Approximate values from a learned model for real and hypothetical materials (not first-principles results)

When amorphous Te-Sb-S (35 at.% Sb and 18 at.% S, balance Te) is calculated with ML-r2SCAN with HSE06's shift (remark: a learned potential made the glass; this method failed a lab check), the estimated Tauc gap is 0.8 eV.

We ran ML-r2SCAN with HSE06's shift on amorphous Ta-P-Ge-O (cation ratio Ta:P:Ge = 84:8:8) (remark: a learned potential made the glass; this method failed a lab check) and found that its estimated Tauc gap is 4.7 eV.

When amorphous Se-As-Al-Te (14 at.% As, 14 at.% Al and 13 at.% Te, balance Se) is calculated with ML-r2SCAN with HSE06's shift (remark: a learned potential made the glass; this method failed a lab check), the estimated Tauc gap is 1.2 eV.

We ran ML-r2SCAN with HSE06's shift on amorphous Hf28.9Al11.3O29.9N29.9 (remark: a learned potential made the glass; this method failed a lab check) and found that its estimated Tauc gap is 3.4 eV.

We ran ML-r2SCAN with HSE06's shift on amorphous Al24Si14.1O56.9N4.9 (remark: a learned potential made the glass; this method failed a lab check) and found that its estimated Tauc gap is 5.8 eV.

When amorphous Ta-Bi-O (cation ratio Ta:Bi = 81:19) is calculated with ML-r2SCAN with HSE06's shift (remark: a learned potential made the glass; this method failed a lab check), the estimated Tauc gap is 4.4 eV.

We ran ML-r2SCAN with HSE06's shift on amorphous Zr53Ta38La9 oxide (remark: a learned potential made the glass; this method failed a lab check) and found that its estimated Tauc gap is 4.9 eV.

We ran ML-r2SCAN with HSE06's shift on amorphous boron aluminum titanium oxide (B0.64Al0.25Ti0.11O1.555) (remark: a learned potential made the glass; this method failed a lab check) and found that its estimated Tauc gap is 4.6 eV.

When amorphous silicon titanium aluminum boron oxide (Si0.47Ti0.28Al0.2B0.05O1.875) is calculated with ML-r2SCAN with HSE06's shift (remark: a learned potential made the glass; this method failed a lab check), the estimated Tauc gap is 4.6 eV.

We ran ML-r2SCAN with HSE06's shift on amorphous hafnium yttrium zirconium titanium oxide (Hf0.34Y0.29Zr0.24Ti0.13O1.855) (remark: a learned potential made the glass; this method failed a lab check) and found that its estimated Tauc gap is 4.5 eV.

We ran ML-r2SCAN with HSE06's shift on amorphous lanthanum hafnium oxide (La0.62Hf0.38O1.69) (remark: a learned potential made the glass; this method failed a lab check) and found that its estimated Tauc gap is 5.3 eV.

We ran ML-r2SCAN with HSE06's shift on amorphous hafnium indium zirconium calcium oxide (Hf0.3In0.28Zr0.26Ca0.16O1.7) (remark: a learned potential made the glass; this method failed a lab check) and found that its estimated Tauc gap is 4.5 eV.

We ran ML-r2SCAN with HSE06's shift on amorphous Se-Sb-Mg-In (19 at.% Sb, 18 at.% Mg and 10 at.% In, balance Se) (remark: a learned potential made the glass; this method failed a lab check) and found that its estimated Tauc gap is 1.5 eV.

We ran ML-r2SCAN with HSE06's shift on amorphous Hf-Mg-O (cation ratio Hf:Mg = 89:11) (remark: a learned potential made the glass; this method failed a lab check) and found that its estimated Tauc gap is 5.5 eV.

We ran ML-r2SCAN with HSE06's shift on amorphous Hf19.6Al18.1O54.2N8.1 (remark: a learned potential made the glass; this method failed a lab check) and found that its estimated Tauc gap is 4.5 eV.

We ran ML-r2SCAN with HSE06's shift on amorphous Si22.7Y11.6B7O29.3N29.3 (remark: a learned potential made the glass; this method failed a lab check) and found that its estimated Tauc gap is 4.6 eV.

When amorphous As-Ge-Te (32 at.% Ge and 32 at.% Te, balance As) is calculated with ML-r2SCAN with HSE06's shift (remark: a learned potential made the glass; this method failed a lab check), the estimated Tauc gap is 0.5 eV.

When amorphous (Ti0.74Zr0.26)O2 is calculated with ML-r2SCAN with HSE06's shift (remark: a learned potential made the glass; this method failed a lab check), the estimated Tauc gap is 4.1 eV.

When amorphous Si43Ta29Hf28 oxide is calculated with ML-r2SCAN with HSE06's shift (remark: a learned potential made the glass; this method failed a lab check), the estimated Tauc gap is 5.2 eV.

When amorphous hafnium silicon boron oxide (Hf0.39Si0.37B0.24O1.88) is calculated with ML-r2SCAN with HSE06's shift (remark: a learned potential made the glass; this method failed a lab check), the estimated Tauc gap is 6.1 eV.

When amorphous Ti74Fe18Ba8 oxide is calculated with ML-r2SCAN with HSE06's shift (remark: a learned potential made the glass; this method failed a lab check), the estimated Tauc gap is 4.0 eV.

We ran ML-r2SCAN with HSE06's shift on amorphous Si24.2Hf13O39.6N23.2 (remark: a learned potential made the glass; this method failed a lab check) and found that its estimated Tauc gap is 4.3 eV.

We ran ML-r2SCAN with HSE06's shift on amorphous Si27.4B11.7O37.7N23.1 (remark: a learned potential made the glass; this method failed a lab check) and found that its estimated Tauc gap is 5.3 eV.

When amorphous Hf31Te47Se22 is calculated with ML-r2SCAN with HSE06's shift (remark: a learned potential made the glass; this method failed a lab check), the estimated Tauc gap is 1.5 eV.